Estimates for ideal, clean interfaces

{"formula": "Pm-3m MgAu (111) on an I4_122 CdAs2 (100) substrate", "xc": "ML-estimated r2SCAN+rVV10", "remark": "this method failed a lab check: work of separation", "work of separation [J/m²]": 1.36}